In place of calculations or measurements, all entries below give a machine-learned model's estimate of what the named method would yield. Some random noise has been added.

Modelling Co(0001) deposited over a sheet density of 4.5e14 N atoms per cm² on Sr-ended SrHfO3(101) (orthorhombic perovskite structure) (remark: this method failed a lab check: a work of adhesion's change between two substrates) with ML-r2SCAN+rVV10, one finds that the relaxed adhesion energy (work per area to split the interface, minimized over which surface keeps the impurity) is 1.4 J/m².
Next is Au at an interstitial site taken up by a vacancy left by a missing Ga atom in zinc-blende GaSb, where ML-HSE06 puts the binding energy (drop in energy from two distant neutral defects to one neutral pair) at about 2.26 eV.
Note on Pt(001) on LiTaO3(10-10) (lithium niobate structure) with 6.4e14 F atoms per square centimetre between them (remark: this method failed a lab check: a work of adhesion's change between two substrates): relaxed separation energy per unit area with ML-r2SCAN+rVV10 is about 1.38 J/m².
ML-r2SCAN+rVV10 predicts the relaxed work of adhesion for Ru(0001) on BaO-ended cubic perovskite-type BaSnO3(001) with O at 9.8 atoms per nm² between them (remark: this method failed a lab check: a work of adhesion's change between two substrates) to be 0.42 J/m².
The binding energy for substitutional In on the Ga site immediately neighbouring a single Re atom replacing Ga in GaP (remark: all defects neutral), according to ML-HSE06, is 0.0 eV.
